Learned estimates of DFT results for real and hypothetical materials:

When Bi(0001)/Ca-terminated CaTiO3(010) is calculated with ML-r²SCAN+rVV10 with HSE06 band edges, the Schottky barrier Φ_n is 2.04 eV.
We ran ML-HSE06 + spin-orbit coupling on the Ga0.9375In0.0625As/Al0.875In0.125As interface, coherently strained to (110)-oriented Ge (remark: this method failed a lab check) and found that its valence-band edge of In0.0625Ga0.9375As above that of In0.125Al0.875As is 0.46 eV.
When amorphous Nb2O5-Ta2O5 (molar ratio 89:11) is calculated with ML-r²SCAN+rVV10 (remark: a learned potential made the glass), the mass per unit volume is 4.43 g cm⁻³.
We ran ML-r2SCAN meta-GGA on RbAl(MoO4)2 in P-3m1, no. 164 and found that its electron effective mass is 6.2 mₑ.